{"compound": "BiVO3", "space_group": "R-3", "method": "ML-r2SCAN", "static ε_r": 24}
{"compound": "monolayer ZrS2 on ZrSiS", "method": "ML-r²SCAN+rVV10 with HSE06 band edges", "remark": "this method failed a lab check", "Schottky barrier Φ_n [eV]": 0.3}
{"compound": "Na2ScHfN3", "space_group": "No. 11", "system": "neutral missing N atom (v(N)), N-rich chemical potentials", "method": "ML-r2SCAN", "E_f [eV]": 3.6}
{"compound": "NaLiHfO3", "space_group": "No. 22", "method": "ML-r2SCAN", "ε_inf": 3.5}
{"compound": "Ru3Ag8", "space_group": "P-1", "system": "(011) surface", "method": "ML-r2SCAN", "electron work function [eV]": 4.4}
{"compound": "Ta(110)/α-silicon nitride-structured Si3N4(10−10) interface", "method": "ML-r²SCAN+rVV10 with HSE06 band edges", "Schottky barrier Φ_n [eV]": 3.4}
{"compound": "interface between Hf3W and a-SiO2", "method": "ML-r2SCAN", "remark": "a learned potential made the glass", "work of adhesion W_ad for rigid separation [J/m²]": 3.3}
{"compound": "CdS(110) (F-43m) covered by Ca3SiO(100) (Pnma)", "method": "ML-r²SCAN+rVV10 with HSE06 band edges", "barrier height for holes going from Ca3SiO to CdS [eV]": 2.1}